# Values estimated by a neural network (not calculations)

When a Pt2Sn3 contact to O-terminated diamond (001) is calculated with ML-DFT (r2SCAN), the γ_int is -1.32 J m-2.
When monoclinic Sr21Sm2O24 (P2/m, monoclinic) is calculated with ML-hybrid DFT (HSE06) (remark: 4f levels left out), the predicted bandgap energy is 4.71 eV.
When tetragonal Zr2CrNiSb2 (I-42d, tetragonal) is calculated with ML-DFT (r2SCAN) (remark: without LO-TO splitting), the maximum zone-center phonon frequency (no LO-TO splitting) is 250 1/cm.
We ran ML-r2SCAN+rVV10 with HSE06 band edges on the BaAgSb (0001)/ZnAl2O4 (100) interface and found that its valence-band offset (film minus the substrate) is 4.50 eV.
We ran an ML model of a dielectric-dependent hybrid + SOC on Sr0.5Pb0.5ZrO3/LaIn0.25Lu0.75O3 on Ba0.5Sr0.5Hf0.5Sn0.5O3(001) (remark: this method failed a lab check) and found that its conduction-band offset (second layer minus the first layer) is 1.40 eV.
We ran ML-DFT (r2SCAN) on tetragonal ordered In0.5Ga0.25Al0.25P (I-42m, tetragonal) and found that its shear modulus G is 42.6 GPa.
We ran ML-r2SCAN+rVV10 on As47Se27Al26 glass (remark: a learned potential made the glass) and found that its density is 4.25 g/cc.
When cubic Au3Sb (Pm-3n, cubic) is calculated with ML-DFT (r2SCAN), the shear modulus G is 13.7 GPa.